However they are worded, all statements below give machine-learned estimates of the named method's results, not calculations or measurements. Some random noise has been added.

For In occupying one Si site directly beside the Cu_Si substitutional defect in Si, ML-predicted HSE06 gives the complex binding energy (sum of the two neutral formation energies minus that of the neutral pair) as about 1.0 eV.
The ML-predicted HSE06 neutral-state binding energy for the Si vacancy in the first coordination shell of Ta on the Ge sublattice in SiGe (F-43m) is 2.9 eV.
The table lists the ML-predicted HSE06 binding energy for silicon with substitutional Se sitting right next to a substitutional Mg atom (remark: all defects neutral) as 3.0 eV.
The value we adopt for the ML-predicted HSE06 pair stabilization energy (energy saved by combining two neutral defects into a neutral complex) of a single Cl atom replacing Si paired with Ru on the Si sublattice at nearest-neighbour distance in silicon is 2.0 eV.
Modelling the complex formed when the Mo_i defect joins the vacancy-dopant cluster C3V in silicon (remark: all defects neutral) with ML-predicted HSE06, one finds that the interstitial trapping energy is 3.47 eV.
If ML-predicted HSE06 is used for the first-neighbour pair formed by interstitial Ru and N at an interstitial site in SiGe (F-43m), the resulting pair binding strength (energy by which the neutral pair lies below its separate neutral constituents) is 1.5 eV.
Here the interstitial trapping energy for an interstitial S atom bound to the vacancy-centred PV cluster in silicon (remark: all defects neutral) is given by ML-predicted HSE06 as 5.0 eV.
Checked the ML-predicted HSE06 binding energy (separated minus paired, all defects neutral) for the C_Si substitutional defect immediately neighbouring Br at a site normally held by Si in SiGe and got 0.6 eV.
The ML-predicted HSE06 defect binding energy (pair and separate parts all uncharged, positive means bound) for an interstitial Hf atom directly beside Ag occupying one Ge site in SiGe, ordered as zinc blende (the real alloy is random) is 2.1 eV.
The ML-predicted HSE06 trap binding energy (last interstitial only, all species neutral, positive if trapped) for the Li interstitial held at a vacancy decorated with three Ge on adjacent substitutional sites in silicon is 1.80 eV.
